| crystal | space group | case | functional | remark | result |
|---|---|---|---|---|---|
| Hf4GaSi | P4/mcc | (112) surface | ML-r2SCAN | - | work function 3.6 eV |
| Cd(0001)–CaO(001) (rock salt type) interface | - | - | ML-r2SCAN+rVV10 with HSE06 band edges | - | electron barrier 2.7 eV |
| Zn5Te4Se | P3m1 | - | ML-r2SCAN | - | estimated band gap 1.1 eV |
| Gd on 6H-SiC(000-1) | - | - | ML-r2SCAN with HSE06 band edges | this method failed a lab check; 4f levels left out | electron barrier 2.1 eV |